Learned estimates of DFT results for real and hypothetical materials (not simulated directly):

At the ML-DFT (r2SCAN) level, Al and Na on each other's sites in NaAlO2 (R-3m) (charge: 0) shows an E_f (close antisite pair) of 4.66 eV. At the ML-DFT (r2SCAN) level, ScAl6Sn6 (P6/mmm) shows a shear elastic modulus of 21.1 GPa. At the ML-r2SCAN+rVV10 level, YMgPSe (P3m1, #156) shows a bulk modulus B_0 of 66 GPa. At the ML-HSE06 with spin–orbit coupling level, the Al₀.₇₅In₀.₂₅P/GaP₀.₃₇₅As₀.₆₂₅ heterojunction on AlP₀.₈₇₅Sb₀.₁₂₅(110) (remark: this method failed a lab check) shows a valence band step from GaAs₀.₆₂₅P₀.₃₇₅ to In₀.₂₅Al₀.₇₅P of -0.76 eV. At the ML-r2SCAN+rVV10 with HSE06 band edges level, single-layer SnSe₂ on a Tl (0001) electrode (remark: this method failed a lab check) shows a Φ_Bn of 0.04 eV. According to ML-r2SCAN with HSE06 band edges, Nb₄N₅ on a GaP (100) substrate (remark: this method failed a lab check) has a Φ_Bn of 1.25 eV. At the ML-DFT (r2SCAN) level, the a-Al₂O₃–crystalline Hf₃Ta interface, interfacial oxygen 7 nm⁻² (remark: a learned potential made the glass; this method failed a lab check) shows an effective work function of the metal on the dielectric of 3.47 eV. According to ML-DFT (r2SCAN), Nb dissolved in Pt at 650 K has a grain-boundary segregation free energy ΔG_seg of -0.06 eV. According to ML-r2SCAN+rVV10, amorphous Ta30Si30Al26Zr14 oxide (remark: a learned potential made the glass) has a formation energy per atom (E_form) of -3.11 eV per atom. According to ML-r2SCAN+U, Ca₂CuMoO₆ (P2₁/c, #14) has a shear elastic modulus of 65 GPa. At the ML-DFT (r2SCAN) level, Sr4GdSe5 (I4/mmm) shows an estimated E_g of 0.00 eV. According to ML-r2SCAN with HSE06 band edges, CoGa₃ on an O-terminated diamond (100) substrate (remark: this method failed a lab check) has a Φ_Bn of 3.44 eV. At the ML-r2SCAN+rVV10 level, NaHgSb (F4̄3m, #216) shows a free-carrier plasma frequency of 0.87 eV. According to ML-DFT (r2SCAN), Th₃AlVS₇ (P6₃, #173) (T = 300 K) has a phonon thermal conductivity of the isotopically pure crystal of 2.40 W/(m·K). According to ML-r2SCAN+rVV10, SnTe2 (I4/mcm) (remark: without LO-TO splitting) has a highest-frequency Γ mode without LO–TO splitting of 159 1/cm. According to ML-DFT (r2SCAN), a (001)-oriented SnCu₁₂Ga₃ surface (P4/mmm, #123) has a surface energy σ of 1.24 J/m^2. According to ML-DFT (r2SCAN), NiSi₂ on an AlGaN₂ (0001) substrate has an energy per unit interface area of 1.16 J/m^2. According to ML-HSE06 on a learned potential's paths, vacancy-mediated Al self-diffusion in Zn₂AlSbS₂ (Cmc2₁, #36) (ion charge: 1, path: the easiest) has a migration energy barrier of 1.20 eV. According to ML-DFT (r2SCAN), the a-Al₂O₃–largely disordered BaSr interface (remark: a learned potential made the glass) has an unrelaxed work of separation of 2.86 J/m^2. According to ML-r2SCAN+rVV10 and HSE06, C4P12Cl2FeO4 (P21/c) has an electronic dielectric constant of 4.71. At the ML model of a learned potential level, melt-quenched amorphous AsTe (atomic ratio As:Te = 33:67) shows a density of 5.54 g/cm^3. At the ML-DFT (r2SCAN) level, Cd2TiO4 (P4322) shows an orientation-averaged linear expansion coefficient α(300 K) of 7.8 10⁻⁶/K. At the ML-DFT (r2SCAN) level, Th₇Cd₂As₅ (Cmmm, #65) shows a shear elastic modulus of 38.8 GPa. According to ML-r2SCAN+rVV10, a film of Ni (001) on ζ-Fe2N-structured W₂C (111) (remark: this method failed a lab check) has a work of separation W_sep of 4.21 J/m^2. At the ML-DFT (r2SCAN) level, Na₄MnPu₃S₈ (R3̄m, #166) shows a shear elastic modulus of 29.7 GPa. According to ML-DFT (r2SCAN), Fr2PbO2 (P-1) has a shear elastic modulus of 7.3 GPa. At the ML-r2SCAN+rVV10 level, Gd₂Rh (I4/mmm, #139) shows a bulk modulus B_0 of 64 GPa. According to ML-DFT (r2SCAN), CsK₂NbO₄ (I4̄2m, #121) has a hole effective mass m_p* of 7.1 m0. According to ML-DFT (r2SCAN), a (0001)-oriented Fe₄Ir₃Cu surface (P6/mmm, #191) has a surface energy σ of 2.21 J/m^2. According to ML-hybrid DFT (HSE06), NiZn4Te4Se (Imm2) has an estimated E_g of 1.25 eV. At the ML-r2SCAN+rVV10 with HSE06 band edges level, P-6m2 ZrTe(10-11) on I-42d ZnSnSb2(110) (remark: this method failed a lab check) shows a Φ_Bn of 0.32 eV. At the ML-DFT (r2SCAN) level, a (0001)-oriented NiAl₃ surface (R3̄m, #166) shows a work function φ of 4.21 eV.